compound, functional, remark, n-SBH [eV]
Fm-3m Au(111) on F-43m GaSb(110), ML-r2SCAN+rVV10 with HSE06 band edges, this method failed a lab check, 0.48
rhombohedral Ni3S2(10-11)/orthorhombic K2S3(100) contact, ML-r2SCAN+rVV10 with HSE06 band edges, this method failed a lab check, 1.10
P6/mmm HfB2(0001) on I213 Hg3S2Cl2(100), ML-r2SCAN+rVV10 with HSE06 band edges, this method failed a lab check, 0.71
Pm-3m FeNi3(111) on F-43m ZnSe(110), ML-r2SCAN+rVV10 with HSE06 band edges, this method failed a lab check, 0.50
"tetragonal Hf3Te2(001)/orthorhombic AgCu2PS4(110) contact, fit 3", ML-r2SCAN+rVV10 with HSE06 band edges, this method failed a lab check, 1.30
cubic MgPd(111)/cubic Cu3NbS4(110) contact, ML-r2SCAN+rVV10 with HSE06 band edges, this method failed a lab check, 0.86
cubic TbHg(100)/cubic SiGe(110) contact, ML-r2SCAN+rVV10 with HSE06 band edges, this method failed a lab check; 4f levels left out, 0.72
cubic BaNbO3(100)/hexagonal Li3P(10-10) contact, ML-r2SCAN+rVV10 with HSE06 band edges, this method failed a lab check, -0.12
fcc Al(100)/rhombohedral Bi2Se3(0001) contact, ML-r2SCAN+rVV10 with HSE06 band edges, this method failed a lab check, -0.88
hexagonal Zr5Ge3(10-10)/orthorhombic YF3(010) contact, ML-r2SCAN+rVV10 with HSE06 band edges, this method failed a lab check, 2.72
rock-salt InTe(100)/rhombohedral RbDyO2(0001) contact, ML-r2SCAN+rVV10 with HSE06 band edges, this method failed a lab check; 4f levels left out, 4.37
tetragonal TaO2(100)/rhombohedral La4Ti3O12(0001) contact, ML-r2SCAN+rVV10 with HSE06 band edges, this method failed a lab check, 1.42